Approximate values: calculated results with some random noise added.

With exchange and correlation described by approximate HSE06 with spin–orbit coupling, the band offset CBM(ZnS0.125Se0.8125Te0.0625) − CBM(ZnSe) for a ZnSe/ZnS0.125Se0.8125Te0.0625 heterostructure on ZnSe(001) is about 0.0 eV.
Applied to orthorhombic MgTe2O5(001) grown on rhombohedral CaCN2(01-12), approximate r2SCAN+rVV10 with HSE06 band edges gives the band offset VBM(MgTe2O5) − VBM(CaCN2) as -0.04 eV.
The approximate HSE prediction for the migration barrier in all three dimensions of Pt migration by the interstitial mechanism in Sc2O3 (Ia-3, bixbyite, charge +2) is 1.49 eV.
The value we adopt for the approximate HSE association energy (positive if bound) for Fermi level in the middle of the gap of magnesium replacing copper complexed with magnesium replacing copper in cubic Cu2O (Pn-3m, #224) (remark: the host may rearrange around Mg_Cu–Mg_Cu(0)) is about 1.01 eV.
Within approximate r²SCAN, the segregation energy from bulk Ge for interstitial Br at the Ge/Si0.25Ge0.75(001) interface (2D concentration of 0.79×10¹⁴ atoms per cm²) (remark: the alloy is an ordered stand-in) comes to -0.01 eV.
The approximate r²SCAN functional places the migration barrier within the (0 0 1) plane for interstitial titanium (Ti_i) diffusion in wurtzite ZnO (P63mc, #186, 4+ charge state) (remark: In r2SCAN a form with the displaced host atom further from the guest, or the host further rearranged, lies up to 0.5 eV below the lowest compact form) at 1.60 eV.
Turning to selenium replacing arsenic complexed with a vacancy on the gallium sublattice in zincblende GaAs, the approximate r²SCAN minimum energy found with respect to the nearest pair for charge -2 and defect–defect distance 4.7 Å amounts to 0.47 eV.
Method: approximate HSE; property: (2+/0) defect level above the top of the valence band; structure: a vacancy on the oxygen sublattice in α-quartz GeO2; value: about 2.69 eV.
As for sulfur replacing oxygen complexed with an interstitial sodium atom in alpha-quartz SiO2 (remark: S_O–Na_i(+3) may not be converged; the host may rearrange around S_O–Na_i(+3); S_O(+2) may not be converged; the host may rearrange around S_O(+2)), the association energy (positive if bound) for Fermi level at the valence band maximum with approximate HSE comes out at -1.52 eV.
Within approximate r²SCAN, the W_sep (unrelaxed) for Ti3Fe deposited on a-ZrO2 (remark: a learned potential made the glass) comes to about 3.97 J m-2.
Estimated association energy (positive if bound) for Zn_Ga^0 + V_Ga^0 → (Zn_Ga–V_Ga)^0 for antisite zinc on the gallium sublattice complexed with a vacancy on the gallium sublattice in monoclinic InGaZnO4 (P2/m, #10, atomically ordered alloy) (remark: the host may rearrange around Zn_Ga–v_Ga(0); the host may rearrange around v_Ga(0); v_Ga can rearrange into a lower defect) (approximate r²SCAN): 0.8 eV.
